Estimates only: a machine-learned model predicted what each named method would give, and no value below is a calculation or measurement. Some random noise has been added.

Note on an interface between amorphous Si0.7Ge0.3O2 and Si(001) containing Se substituting for Si (remark: an idealized interface; a learned potential made the glass): dopant segregation energy (best interface site relative to the semiconductor interior, negative if the interface is preferred) with estimated r2SCAN is about -1.8 eV.
Turning to the Bi(0001)/ZrO2(-111) (baddeleyite structure) junction incorporating 1.00 ML of Mg (remark: not checked against measurements), the estimated r2SCAN relaxed work of separation amounts to 0.4 J/m2.
The predicted binding energy for substitutional Ta directly beside an extra Mn atom between lattice sites in germanium (remark: all defects neutral), using estimated HSE06, is 2.11 eV.
The best-site segregation energy (interface minus semiconductor interior) that estimated r2SCAN assigns to a single Na interstitial at the interface that Ge(001) forms with amorphous TiZrO4 (remark: an idealized interface; a learned potential made the glass) is -2.2 eV.
Estimated r2SCAN segregation energy (minimum dopant energy over interface sites minus its energy within the semiconductor) for Mn at an interstitial site at the interface of Mg on Si(111) (remark: an idealized interface): -1.4 eV.
In the case of interstitial Fe immediately neighbouring an extra Ta atom between lattice sites in Ge (Fd-3m) (remark: all defects neutral), the defect-defect binding energy from estimated HSE06 is 1.5 eV.
Based on estimated r2SCAN, the interfacial segregation energy (energy at the preferred interface site, taking the semiconductor interior as zero) for Al on the Si sublattice in the interfacial region of amorphous Zr0.7La0.3O1.85/Si(001) (remark: an idealized interface; a learned potential made the glass) is estimated at -1.3 eV.
The estimated HSE06 functional places the binding energy (neutral pair relative to its separate neutral parts, positive if bound) for crystalline InGaZnO4, with Ga and Zn ordered in rows with substitutional Sb on the O site sitting right next to an extra H atom between lattice sites at about 0.6 eV.
Result for Cl at an interstitial site and the As_O substitutional defect on neighbouring sites in rutile TiO2, estimated HSE06 level, neutral binding energy (referenced to the two isolated neutral defects, positive if pairing is favoured): 2.81 eV.
[estimated r2SCAN+rVV10] The work of separation (relaxed, with the impurity staying on whichever surface gives the lower energy) for a layer of Mg(0001) on a substrate of W-ended CuAl2-type W2B(001) with 8.1 atoms of H per square nanometre sandwiched between them (remark: this method has passed no lab check, and failed one on pairs that react) is 2.3 J/m².
If estimated HSE06 is used for a substitutional Br atom in the first coordination shell of Se at a site normally held by Ge in germanium, the resulting pair binding energy (energy of the isolated neutral defects minus that of the neutral pair) is 1.9 eV.
For the pair stabilization energy (energy saved by combining two neutral defects into a neutral complex) for substitutional O on the As site paired with an extra Hf atom between lattice sites at nearest-neighbour distance in In0.5Ga0.5As, with In and Ga in alternate (001) planes (the real alloy is mostly random), the estimated HSE06 value is 1.6 eV.
For the first-neighbour pair formed by As on the Ge sublattice and the H_i defect in germanium, estimated HSE06 gives the pair stabilization energy (energy saved by combining two neutral defects into a neutral complex) as 0.60 eV.
With exchange and correlation described by estimated r2SCAN, the interface segregation energy (referenced to the dopant inside the semiconductor, negative if the best interface site attracts it) for the amorphous Dy0.6Hf0.4O1.7/SiGe3(001) heterointerface hosting an interstitial Pd atom (remark: an idealized interface; a learned potential made the glass) is -1.8 eV.
Here the work of separation for a film of W(110) on delafossite-type PtCoO2(11-20) with Cl at 0.69 monolayer coverage at the interface (remark: this method has passed no lab check, and failed one on pairs that react) is given by estimated r2SCAN+rVV10 as 0.70 J/m2.
Estimated r2SCAN predicts the interfacial segregation energy (energy at the preferred interface site, taking the semiconductor interior as zero) for the Te_Si substitutional defect at the boundary between Si(001) and a film of amorphous Ta0.7Ga0.3O2.2 (remark: an idealized interface; a learned potential made the glass) to be -0.9 eV.
The interfacial work of separation that estimated r2SCAN+rVV10 assigns to an overlayer of Tl(0001) on O-ended PtCoO2(0001) (delafossite structure) with Zr at a coverage of 0.89 ML at the buried interface (remark: this method has passed no lab check, and failed one on pairs that react) is 0.6 J/m2.
The entry for the first-neighbour pair formed by the H interstitial and interstitial Li in cubic BN records the estimated HSE06 pair binding energy (energy of the isolated neutral defects minus that of the neutral pair) as about 2.0 eV.
